| Formula | Symmetry | Functional | Predicted band gap [eV] |
|---|---|---|---|
| LuBO3 | Pnma | ML-HSE06 | 6.77 |
| BeTe7 | P3121 | ML-HSE06 | 0.77 |